Learned estimates of DFT results for materials that may not exist (not first-principles results)

Calculations on Ag4Cu2SbNbS8 (space group #1) with ML-DFT (r2SCAN) yield an E-modulus of 38 GPa.

Calculations on BiLa3Se6 (space group #36) with ML-r2SCAN+rVV10 yield a ΔE_f with SOC of -1.8 eV atom⁻¹.